Surrogate-model predictions

C2/c Nb2O5(111) on P63mc CdS(11-20) by ML-estimated r²SCAN+rVV10 => work of interfacial separation 0.48 J/m^2
hexagonal scandium diboride (0001) grown on trigonal Ag2BaS2(0001) by ML-estimated r²SCAN+rVV10 (remark: this method failed a lab check: work of separation) => work of interfacial separation 1.93 J/m^2
cubic scandium monosulfide (100) grown on cubic iron rhodium (100) by ML-estimated r²SCAN+rVV10 => work of interfacial separation 1.96 J/m^2
tetragonal Hf3Ge(100) grown on orthorhombic zirconium monosilicide (010) by ML-estimated r²SCAN+rVV10 => work of interfacial separation 3.21 J/m^2
Pm-3m Ti3AlN(100) on Fm-3m Ca(111) by ML-estimated r²SCAN+rVV10 => work of interfacial separation 1.57 J/m^2
Pm-3n Mo3Ge(100) on P-4m2 HgCdTe2(100) [zincblende (110)] by ML-estimated r²SCAN+rVV10 (remark: this method failed a lab check: work of separation) => work of interfacial separation 1.97 J/m^2
cadmium(0001)/Sn-terminated zirconium tin carbide (0001) (211 MAX type) interface by ML-estimated r²SCAN+rVV10 (remark: this method has passed no lab check, and failed one on pairs that react) => work of separation (WoS) 1.3 J/m^2
hexagonal zirconium diboride (10-11) grown on rhombohedral zinc carbonate (10-14) by ML-estimated r²SCAN+rVV10 (remark: this method failed a lab check: work of separation) => work of interfacial separation 1.13 J/m^2